Rough figures, taken from calculations and perturbed at random

Task: estimate the approximate HSE06 result for a complex of an arsenic atom occupying a nitrogen site and an iron atom occupying a gallium site in wurtzite GaN.
Answer: defect-pair binding energy for As_N(+1) + Fe_Ga(0) + h⁺ → As_N–Fe_Ga(+2) 1.18 eV

Q: What does approximate HSE06 give for the nearest-neighbour pair of substitutional C on the O site and one H atom in an interstitial position in α-Al2O3 (remark: C_O–H_i(+7) may not be converged; C_O–H_i(+5) may not be converged; the host may rearrange around C_O–H_i(+5))?
A: The energy of the +7/+5 transition above the valence band top is 0.47 eV.

Task: estimate the approximate HSE06 result for Al at a site normally held by Zr and the Sc-on-Hf substitution on neighbouring sites in Hf0.5Zr0.5O2 in hafnia's polar orthorhombic form, with Hf and Zr in alternate (001) planes (remark: the host may rearrange around Al_Zr–Sc_Hf(0); Al_Zr–Sc_Hf can rearrange into a lower defect).
Answer: transition level above valence band (0/-2) 1.07 eV

Q: What does approximate r2SCAN give for the Mg_Hf-V_Hf pair with charge -6 in monoclinic HfO2 (remark: The guest and the vacancy have formal charges of one sign, so they may repel, and be kept together only by the definition)?
A: The migration enthalpy (along [0 0 1]) is 2.17 eV.

Task: estimate the approximate HSE06 result for a nearest-neighbor pair of a V_Si vacancy and P at a Si site in ZrSiO4 [I41/amd] (remark: P_Si–v_Si(+1) can rearrange into a lower defect; the host may rearrange around P_Si–v_Si(+1); P_Si–v_Si can rearrange into a lower defect; v_Si(0) can rearrange into a lower defect; the host may rearrange around v_Si(0); v_Si can rearrange into a lower defect).
Answer: association energy for P_Si(+1) + v_Si(0) → P_Si–v_Si(+1) -0.31 eV

Q: What does approximate HSE06 give for the nearest-neighbour configuration of B substituting for Al and Si on the Al sublattice in wurtzite AlN?
A: The defect-pair binding energy for B_Al(+1) + Si_Al(+1) → B_Al–Si_Al(+2) is -0.48 eV.

Q: What does approximate HSE06 give for a nearest-neighbor pair of Zn substituting for Si and Ge replacing a Si atom in c-Si?
A: The complex binding energy for total charge -2 is 0.24 eV.

Q: What does approximate HSE06 give for the Mg_In-Zr_In complex in bixbyite In2O3?
A: The binding energy (positive if they attract) (Mg_In(-1) + Zr_In(+1) → Mg_In–Zr_In(0)) is 0.61 eV.

Task: estimate the approximate HSE06 result for the C-on-B substitution adjacent to Si substituting for B in bulk hexagonal BN.
Answer: transition level below conduction band (+1/0) 2.86 eV

Task: estimate the approximate HSE06 result for mobile interstitial Mo with charge +2 in Ga2O3 (β-phase, unpaired electrons: 2) (remark: In r2SCAN a form with the displaced host atom further from the guest, or the host further rearranged, lies up to 0.3 eV below the lowest compact form).
Answer: migration barrier (along [0 1 0]) 0.88 eV

Q: What does approximate HSE06 give for the Al_C-Si_C pair in diamond?
A: The stabilization energy of the pair in Al_C(+1) + Si_C(0) → Al_C–Si_C(+1) is 0.87 eV.

Task: estimate the approximate HSE06 result for the 1NN complex of the Sr vacancy with Na on the Sr sublattice in tetragonal SrTiO3 (remark: sensitive to the host's soft mode; the perfect host can distort, which the reference lacks; the host may rearrange around Na_Sr–v_Sr(0); the host may rearrange around v_Sr(0)).
Answer: binding energy with the Fermi level at the host's own trapped hole's level 0.74 eV